Estimated by a model fitted to DFT

ML-predicted r2SCAN+rVV10 gives Fm-3m DyH2(110) on Fm-3m NiSi2(111) an ideal work of separation of 1.81 J/m².
ML-predicted r2SCAN+rVV10 gives an orthorhombic ScGe2(010)/rosiaite-type PbSb2O6(11-20) junction (remark: this method failed a lab check: work of separation) an ideal work of separation of 3.11 J/m².